Estimates for ideal, clean interfaces

film of rhombohedral BiFeO3 (11-20) on cubic Li3Sb (110) by ML-estimated r2SCAN+rVV10 -> ideal work of separation (W_sep) 1.76 J/m2
Cmcm Fe3Al2Si4(001) on Immm V3B4(112) by ML-estimated r2SCAN+rVV10 -> ideal work of separation (W_sep) 3.83 J/m2
film of orthorhombic BaPd (010) on cubic LaZn (111) by ML-estimated r2SCAN+rVV10 -> ideal work of separation (W_sep) 1.19 J/m2
film of Ta (110) on MgB-terminated MgB2 (10−14) by ML-estimated r2SCAN+rVV10 (remark: this method has passed no lab check, and failed one on pairs that react) -> separation work 3.4 J/m2
P63/mmc Os(0001) on P6/mmm TaB2(0001) by ML-estimated r2SCAN+rVV10 -> ideal work of separation (W_sep) 6.06 J/m2
film of cubic ZrRu (110) on rhombohedral RbSmSe2 (10-14) by ML-estimated r2SCAN+rVV10 (remark: this method failed a lab check: work of separation) -> ideal work of separation (W_sep) 1.5 J/m2
P63/mmc Er(10-10) on Cmcm NbB(010) by ML-estimated r2SCAN+rVV10 -> ideal work of separation (W_sep) 3.47 J/m2
film of trigonal Ta2C (01-11) on CsCl-type ThTe (110) by ML-estimated r2SCAN+rVV10 -> ideal work of separation (W_sep) 2.24 J/m2
film of trigonal HfTe2 (0001) on hexagonal Mn5Ge3 (10-10) by ML-estimated r2SCAN+rVV10 -> ideal work of separation (W_sep) 0.65 J/m2
film of orthorhombic Mo2C (101) on TaN (10-10) [P-62m] by ML-estimated r2SCAN+rVV10 -> ideal work of separation (W_sep) 4.86 J/m2
film of tetragonal Ir3Si (101) on hexagonal Ta2AlC (0001) by ML-estimated r2SCAN+rVV10 -> ideal work of separation (W_sep) 6.57 J/m2
film of cubic Cu3VS4 (100) on orthorhombic Ag2O3 (010) by ML-estimated r2SCAN+rVV10 -> ideal work of separation (W_sep) 1.62 J/m2
film of cubic MgAl2O4 (111) on hexagonal WS2 (0001) by ML-estimated r2SCAN+rVV10 -> ideal work of separation (W_sep) 0.91 J/m2
film of TaN (11-20) [P-62m] on tetragonal Sr4As2O (101) by ML-estimated r2SCAN+rVV10 (remark: this method failed a lab check: work of separation) -> ideal work of separation (W_sep) 1.13 J/m2
film of tetragonal Ti2N (110) on orthorhombic CoB (210) by ML-estimated r2SCAN+rVV10 -> ideal work of separation (W_sep) 4.47 J/m2
film of orthorhombic Ta5B6 (010) on cubic MgS (100) by ML-estimated r2SCAN+rVV10 (remark: this method failed a lab check: work of separation) -> ideal work of separation (W_sep) 0.66 J/m2